A fitted model's guesses (not simulated directly)

[ML-r²SCAN on a learned potential's paths] Al3ZnC (Pm-3m), C migration by the interstitial mechanism, path: the easiest: migration barrier = 1.24 eV